Machine-learning estimates for known or invented materials:

Formula & Space group & Method & Result \\
\hline
hexagonal KSnAs(101̄0)/tetragonal HgCdTe₂(001) [zincblende (100)] interface & - & ML-r²SCAN+rVV10 with HSE06 band edges & valence band step from HgCdTe₂ to KSnAs 0.98 eV \\
tetragonal SmPt₂Ga₂ & I4/mmm & ML-DFT (r2SCAN) & bulk resistivity at room temperature 26.8 μΩ-cm \\